formula  method  remark  work per unit area to separate the interface without relaxation [J/m^2]
Nb3Ba on amorphous HfO2  ML-r2SCAN meta-GGA  a learned potential made the glass  2.20